Estimates for ideal, clean interfaces

estimated r²SCAN+rVV10 predicts that a CsCl-type ErMg(110)/ferroelectric orthorhombic HfO2(110) junction (remark: this method failed a lab check: work of separation) has an interfacial work of separation of 2.7 J/m². estimated r²SCAN+rVV10 predicts that a cubic LuPd(110)/tetragonal NbAs(001) junction has an interfacial work of separation of 3.23 J/m².